Estimated by a model fitted to DFT

Interstitial Cr next to interstitial O in alpha-Al2O3 (space group R-3c) was studied in surrogate HSE06 (remark: shallow levels aren't counted), where its (-1/-2) level relative to the valence band maximum equals 6.34 eV. C on O's site next to P on O's site in hexagonal La2O3 (space group P-3m1) was studied in ML-estimated HSE06 (remark: shallow levels aren't counted), where its (+8/+7) level relative to the valence band maximum equals 1.02 eV. Be on Si's site next to C on Si's site in β-Si3N4 (space group P63/m) was studied in surrogate HSE06 (remark: shallow levels aren't counted), where its (0/-1) level relative to the valence band maximum equals 1.08 eV. K on Hf's site next to W on Hf's site in monoclinic HfO2 (space group P21/c) was studied in ML-HSE06 (remark: shallow levels aren't counted), where its (-3/-4) level relative to the valence band maximum equals 5.67 eV. Hᵢ–Sc_Si in 4H-silicon carbide (space group P6₃mc) was studied in ML-predicted HSE06 (remark: shallow levels aren't counted), where its (0/-2) level relative to the valence band maximum equals 2.62 eV. Cuᵢ–Ca_Sn in rutile tin dioxide was studied in surrogate HSE06 (remark: shallow levels aren't counted), where its (+2/+1) level relative to the valence band maximum equals 0.08 eV. Y on Zr's site next to interstitial O in monoclinic ZrO2 (space group P21/c) was studied in surrogate HSE06 (remark: shallow levels aren't counted), where its (+1/-1) level relative to the valence band maximum equals 1.24 eV. Within ML-HSE06, F on Sb's site next to P on Sb's site in zinc-blende GaSb (space group F-43m) (remark: shallow levels aren't counted) is found to have a (0/-2) level relative to the valence band maximum of 0.67 eV. C on N's site next to interstitial Cr in wurtzite GaN (space group P63mc) was studied in ML-estimated HSE06 (remark: shallow levels aren't counted), where its (+3/+2) level relative to the valence band maximum equals 0.19 eV. Kᵢ–P_O in alpha-quartz silica was studied in ML-predicted HSE06 (remark: shallow levels aren't counted), where its (+3/+2) level relative to the valence band maximum equals 0.64 eV. Cd on Al's site next to Hf on Al's site in wurtzite AlN (space group P63mc) was studied in ML-predicted HSE06 (remark: shallow levels aren't counted), where its (0/-1) level relative to the valence band maximum equals 5.34 eV. Within ML-HSE06, C on O's site next to interstitial Cr in wurtzite ZnO (space group P63mc) (remark: shallow levels aren't counted) is found to have a (+1/0) level relative to the valence band maximum of 2.03 eV.